Surrogate-model predictions

trigonal CaMg2N2(0001)/rhombohedral Sr2NI(11-20) junction; ML-estimated r²SCAN+rVV10; work of separation 0.55 J/m²
orthorhombic Y3Ge5(001)/cubic BaO(100) junction; ML-estimated r²SCAN+rVV10 (remark: this method failed a lab check: work of separation); work of separation 0.8 J/m²
Be(0001) deposited on N-terminated ε-Fe2N-structured Ta2N(0001); ML-estimated r²SCAN+rVV10 (remark: this method has passed no lab check, and failed one on pairs that react); work of separation 2.76 J/m²
hexagonal Re(10-10)/fluorite-type PrH2(110) junction; ML-estimated r²SCAN+rVV10; work of separation 2.73 J/m²
V(110) deposited on fluorite-structured CaF2(110); ML-estimated r²SCAN+rVV10 (remark: this method failed a lab check: a work of adhesion's change between two substrates); work of separation 0.7 J/m²
orthorhombic SrZrO3(001)/cubic Ca3SnO(100) junction; ML-estimated r²SCAN+rVV10; work of separation 1.05 J/m²
cubic YZn(110)/hexagonal Mg(10-10) junction; ML-estimated r²SCAN+rVV10; work of separation 1.88 J/m²
sodalite-type Ca4Al6O13(100)/tetragonal GeO2(100) junction; ML-estimated r²SCAN+rVV10; work of separation 1.01 J/m²
cubic TiW(100) [bcc (100)]/tetragonal GeO2(100) junction; ML-estimated r²SCAN+rVV10 (remark: this method failed a lab check: work of separation); work of separation 4.12 J/m²
P4/nmm Ta2Se(001) on Pmmn RuB2(001); ML-estimated r²SCAN+rVV10; work of separation 1.47 J/m²
cubic SrMg(111)/A-type Nd2O3(0001) junction; ML-estimated r²SCAN+rVV10 (remark: this method failed a lab check: work of separation); work of separation 1.05 J/m²
fcc Pb(111)/hexagonal La(0001) junction; ML-estimated r²SCAN+rVV10; work of separation 1.74 J/m²